compound	space group	functional	net spin moment [μB/atom]
Sr2ThO4	Pbam	ML-r2SCAN+U	0.000